Estimated by a model fitted to DFT

Within ML-predicted r2SCAN+rVV10, Pm-3m ScPt(111) on P6/mmm AlB2(10-12) is found to have a work of separation of 3 J/m².